Machine-learning estimates for possibly hypothetical materials (not first-principles results).

[ML-r2SCAN with HSE06 band edges] ordered BeGe₀.₅Si₀.₅As₂ (I4̄), N_Ge (remark: further charges may be stable): transition level ε(0/-) measured down from the CBM = 0.4 eV
[ML-r2SCAN with HSE06 band edges] Cs₂RbK₆P₃ (Pmmn), C_P (remark: further charges may be stable): transition level ε(0/-) measured down from the CBM = 0.0 eV
[ML-r2SCAN with HSE06 band edges] LiZn(GeO₃)(OH) (Pmn2₁), v_H (remark: further charges may be stable): transition level ε(0/-) measured down from the CBM = 3.2 eV
[ML-DFT-HSE06] TiO2 (I41/amd), Ga on Ti's site (remark: further charges may be stable): transition level ε(0/-) measured down from the CBM = 3.0 eV
[ML-DFT-HSE06] Cd₂ZnSe₂S (Cmc2₁), Cr_Zn (remark: further charges may be stable): transition level ε(0/-) measured down from the CBM = 0.0 eV
[ML-r2SCAN with HSE06 band edges] MgRh₂Se₄ (Fd3̄m), v_Se (remark: further charges may be stable): transition level ε(0/-) measured down from the CBM = 0.3 eV
[ML-r2SCAN with HSE06 band edges] ordered In₀.₅Ga₀.₅N (Pna2₁), v_In (remark: further charges may be stable): transition level ε(0/-) measured down from the CBM = 0.4 eV
[ML-r2SCAN with HSE06 band edges] ordered CdGe₀.₅Si₀.₅P₂ (I4̄), Al_Ge (remark: further charges may be stable): transition level ε(0/-) measured down from the CBM = 2.0 eV
[ML-r2SCAN with HSE06 band edges] La₂O₃ (lanthanum sesquioxide) (P3̄m1), In_La (remark: further charges may be stable): transition level ε(0/-) measured down from the CBM = 1.1 eV
[ML-r2SCAN with HSE06 band edges] Li₂O₂ (dilithium peroxide) (P6₃/mmc), Hᵢ (remark: further charges may be stable): transition level ε(0/-) measured down from the CBM = 2.8 eV
[ML-r2SCAN with HSE06 band edges] Cu2O2STeY2 (P4mm), cerium substituting for copper (remark: further charges may be stable): transition level ε(0/-) measured down from the CBM = 0.3 eV
[ML-DD-RSH-CAM] Cu₂CdSiS₄ (Pmn2₁), In_Cd (remark: further charges may be stable): transition level ε(0/-) measured down from the CBM = 0.7 eV
[ML-r2SCAN with HSE06 band edges] BaSr₂O₃ (P3̄m1), Sn_Sr (remark: further charges may be stable): transition level ε(0/-) measured down from the CBM = 0.2 eV
[ML-DFT-HSE06] AgMg₂GaTe₄ (I4̄2m), Co_Mg (remark: further charges may be stable): transition level ε(0/-) measured down from the CBM = 0.5 eV
[ML-r2SCAN with HSE06 band edges] Y2Mo4O15 (P21/c), Cr on Mo's site (remark: further charges may be stable): transition level ε(0/-) measured down from the CBM = 1.7 eV
[ML-DFT-HSE06] CaSn3S4 (Pm), C on S's site (remark: further charges may be stable): transition level ε(0/-) measured down from the CBM = 0.8 eV
[ML-DD-RSH-CAM] AlN (P42/mnm), N vacancy (remark: further charges may be stable): transition level ε(0/-) measured down from the CBM = 0.8 eV
[ML-DD-RSH-CAM] La₂SnS₅ (Pbam), Cr_Sn (remark: further charges may be stable): transition level ε(0/-) measured down from the CBM = 0.3 eV
[ML-r2SCAN with HSE06 band edges] Sr₂In₂O₅ (C2/m), N_O (remark: further charges may be stable): transition level ε(0/-) measured down from the CBM = 1.4 eV
[ML-DFT-HSE06] OsP₄ (osmium tetraphosphide) (P2₁/c), Se_P (remark: further charges may be stable): transition level ε(0/-) measured down from the CBM = 0.1 eV
[ML-DFT-HSE06] Se (elemental selenium) (P3₁21), P_Se (remark: further charges may be stable): transition level ε(0/-) measured down from the CBM = 1.0 eV
[ML-DD-RSH-CAM] ordered AgGaSe₀.₅S₁.₅ (C2), vanadium replacing Ga (remark: further charges may be stable): transition level ε(0/-) measured down from the CBM = 0.2 eV
[ML-DD-RSH-CAM] GaTe (gallium monotelluride) (P6̄m2), v_Te (remark: further charges may be stable): transition level ε(0/-) measured down from the CBM = 0.6 eV
[ML-DFT-HSE06] BaPd₂S₄ (P2₁/m), B_S (remark: further charges may be stable): transition level ε(0/-) measured down from the CBM = 0.4 eV